Output of a DFT surrogate.

Within ML-r²SCAN+rVV10, CdPSeS2 [P4/nnc] is found to have an A_U of 1.6.